{"formula": "Mg in Cu at 650 K", "xc": "ML-DFT-r2SCAN", "GB segregation free energy [eV]": -0.46}
{"formula": "tetragonal LaNiPdGa₂", "sg": "P4/nmm, tetragonal", "xc": "ML-DFT-r2SCAN", "E_f [eV atom⁻¹]": -0.72}
{"formula": "CaSO₄(010)/NiSi₃P₄(100) heterostructure, fit 2", "xc": "ML-r²SCAN+rVV10 with HSE06 band edges", "valence band step from NiSi₃P₄ to CaSO₄ [eV]": -3.32}
{"formula": "ZnS", "sg": "F-43m", "case": "Zn migration by the vacancy mechanism, charge: 2, path: the easiest", "xc": "ML-r²SCAN on a learned potential's paths", "diffusion barrier [eV]": 1.24}
{"formula": "single-layer MoTe₂ on a Ti₃C₂Cl₂ electrode", "xc": "ML-r²SCAN+rVV10", "work per unit area to rigidly separate the interface [J m⁻²]": 0.26}
{"formula": "triclinic EuTaO₄", "sg": "P1̄, triclinic", "xc": "ML-G0W0 with spin-orbit coupling", "estimated band gap [eV]": 3.47}
{"formula": "orthorhombic Na₃AgO₂", "sg": "Ibam, orthorhombic", "case": "Hᵢ", "xc": "an ML model of the study of a defect (r²SCAN, against HSE06's band edges)", "remark": "further charges may be stable", "mid-gap defect formation energy in the most favourable chemical-potential limit [eV]": 1.80}
{"formula": "glassy Ba₂₈.₂La₁₂.₇Al₆.₁O₄₆.₁N₆.₉", "xc": "ML-r²SCAN+rVV10", "remark": "a learned potential made the glass", "Young's modulus [GPa]": 49.4}
{"formula": "K2RbClO", "sg": "Fm-3m", "case": "K migration by the vacancy mechanism, charge: 1, path: the easiest", "xc": "ML-HSE06 on a learned potential's paths", "diffusion barrier [eV]": 0.26}
{"formula": "glassy Hf-Ta-Ti-O (cation ratio Hf:Ta:Ti = 63:27:10)", "xc": "ML-DFT-r2SCAN", "remark": "a learned potential made the glass", "dielectric constant κ (static)": 19.6}
{"formula": "glassy Sr-Al-K-O (cation ratio Sr:Al:K = 53:28:19)", "xc": "ML-r²SCAN with HSE06's shift", "remark": "a learned potential made the glass; this method failed a lab check", "estimated Tauc bandgap Eg [eV]": 4.16}
{"formula": "rhombohedral HgSiO₃", "sg": "R3̄, rhombohedral", "case": "Si_Hg, optimal growth conditions for forming the defect", "xc": "ML-r²SCAN with HSE06 band edges", "remark": "further charges may be stable", "E_form (EF at midgap) [eV]": 1.99}